# Properties predicted by machine learning for materials that may not exist

ML-r2SCAN run on (0 1 2)-oriented TaCAs2 surface (space group Pnma, #62) finished: work function = 4.79 eV
ML-r2SCAN run on (1 0 1)-oriented NdCu9SiO surface (space group P2, #3) finished: work function = 4.03 eV
ML-r2SCAN run on (30-32)-oriented dinickel silicide surface (space group P-62m, #189) finished: work function = 4.87 eV
ML-r2SCAN run on (1 0 -2)-oriented Mg3ScZn3Au3 surface (space group P2_1/m, #11) finished: work function = 3.86 eV